Machine-learning estimates, not calculations

Formula, System, Method, Remark, Result
fluorite CeO2, Si_Ce-Ta_Ce pair, ML-estimated HSE06, shallow levels aren't counted, (+1/0) level measured from the valence band maximum 3.3 eV
cubic Y2O3, As substituting for O next to a Hf atom occupying an Y site, ML-estimated HSE06, shallow levels aren't counted, ε(+4/+3) − E_V 1.47 eV